Estimated by a model fitted to DFT

cubic LuS (100) grown on cubic RbF (100) by surrogate r2SCAN+rVV10 (remark: this method failed a lab check: work of separation) -> work of separation 0.96 J/m^2
hexagonal Mg (10-10) grown on cubic RbF (100) by surrogate r2SCAN+rVV10 (remark: this method failed a lab check: work of separation) -> work of separation 0.4 J/m^2
Fm-3m Cu(100) on C2/c Pd5B2(201) by surrogate r2SCAN+rVV10 -> work of separation 3.29 J/m^2
hexagonal Mg (0001) grown on trigonal Ge2As2Te5 (0001) by surrogate r2SCAN+rVV10 (remark: this method failed a lab check: work of separation) -> work of separation 0.77 J/m^2
B2 TiRe (111) grown on cubic CoSi2 (111) by surrogate r2SCAN+rVV10 -> work of separation 5 J/m^2
Al (001) on HfO2 (100) (polar orthorhombic hafnia structure) by surrogate r2SCAN+rVV10 (remark: this method failed a lab check: a work of adhesion's change between two substrates) -> work of separation 1.14 J/m^2
Cmce Bi2TeO6(010) on Fd-3m MgSc2S4(100) by surrogate r2SCAN+rVV10 -> work of separation 1.62 J/m^2
fcc Cu (110) grown on orthorhombic YSi (010) by surrogate r2SCAN+rVV10 -> work of separation 2.57 J/m^2